Values estimated by a neural network for materials that may not exist (not simulated directly)

[ML-r2SCAN meta-GGA] In0.64Zn0.27Ge0.09O1.41 glass (remark: a learned potential made the glass): static dielectric constant = 15
[ML-r2SCAN meta-GGA] Ga0.51Ge0.49O1.75 glass (remark: a learned potential made the glass): static dielectric constant = 9